Surrogate-model predictions

According to ML-estimated r2SCAN+rVV10, tetragonal PdHg(110) on top of orthorhombic YSi(111) has an interface separation energy of 2.11 J/m^2.
According to ML-estimated r2SCAN+rVV10, α-B₆O(011̄2) on top of M'-type GdTaO₄(001) has an interface separation energy of 2.69 J/m^2.
According to ML-estimated r2SCAN+rVV10, I4/mmm VNi3(101) on Cmce Ga(111) has an interface separation energy of 4.05 J/m^2.
According to ML-estimated r2SCAN+rVV10, face-centered cubic Pt(100) on top of β-TeO₃(112̄0) (remark: this method failed a lab check: work of separation) has an interface separation energy of 2.38 J/m^2.
At the ML-estimated r2SCAN+rVV10 level, cubic ScB₁₂(100) on top of hexagonal AlN(112̄0) (remark: this method failed a lab check: work of separation) shows an interface separation energy of 3.54 J/m^2.
According to ML-estimated r2SCAN+rVV10, cubic YPd₃(100) on top of cubic SrS(100) (remark: this method failed a lab check: work of separation) has an interface separation energy of 1.61 J/m^2.
At the ML-estimated r2SCAN+rVV10 level, hexagonal NiSb(101̄1) on top of cubic LaMg₂(100) shows an interface separation energy of 2.44 J/m^2.
According to ML-estimated r2SCAN+rVV10, trigonal Ti₃O(0001) on top of cubic HgF₂(111) (remark: this method failed a lab check: work of separation) has an interface separation energy of 6.41 J/m^2.
According to ML-estimated r2SCAN+rVV10, hexagonal Mg(101̄0) on top of monoclinic Y₂SiO₅(111̄) (remark: this method failed a lab check: work of separation) has an interface separation energy of 0.91 J/m^2.
According to ML-estimated r2SCAN+rVV10, tetragonal Fe₂B(101) on top of trigonal Ti₃O(101̄0) has an interface separation energy of 4.3 J/m^2.
According to ML-estimated r2SCAN+rVV10, Fm-3m NaCl(100) on I-43m Ca4Al6O13(100) has an interface separation energy of 0.62 J/m^2.
According to ML-estimated r2SCAN+rVV10, the interface between K(110) and NbN(110) (remark: this method has passed no lab check, and failed one on pairs that react) has a work of interfacial separation per unit area of 1.21 J/m^2.